{"formula": "ThZn3Cu3Rh", "sg": "P-1", "xc": "ML-r²SCAN", "color coordinate L*": 81.0}